| compound | theory | remark | unrelaxed work of separation [J/m²] |
|---|---|---|---|
| Al2O3 covered by LaSn, with 2 interfacial O atoms per nm² | ML-DFT-r2SCAN | a learned potential made the glass | 2.47 |
| ZrO2 covered by crystalline MoPd, with 2 interfacial O atoms per nm² | ML-DFT-r2SCAN | a learned potential made the glass | 2.73 |
| crystalline Hf3Nb on amorphous Al2O3 with 7 O/nm² between them | ML-DFT-r2SCAN | a learned potential made the glass | 2.32 |
| IrPt on amorphous ZrO2 | ML-DFT-r2SCAN | a learned potential made the glass | 1.64 |
| crystalline W3MoN4 on amorphous HfO2 | ML-DFT-r2SCAN | a learned potential made the glass | 1.74 |
| Al2O3 covered by crystalline Hf3ScN4 | ML-DFT-r2SCAN | a learned potential made the glass | 1.21 |
| Al2O3 covered by crystalline Nb3MnN4 | ML-DFT-r2SCAN | a learned potential made the glass | 1.42 |
| SiO2 covered by AuCu | ML-DFT-r2SCAN | a learned potential made the glass | 0.20 |
| HfO2 covered by Ba3Zn | ML-DFT-r2SCAN | a learned potential made the glass | 2.41 |
| HfO2 covered by Cu3Ga, with 2 interfacial O atoms per nm² | ML-DFT-r2SCAN | a learned potential made the glass | 2.03 |
| Al2O3 covered by crystalline Hf3Nb | ML-DFT-r2SCAN | a learned potential made the glass | 4.08 |
| HfO2 covered by crystalline Sc3Ru | ML-DFT-r2SCAN | a learned potential made the glass | 4.27 |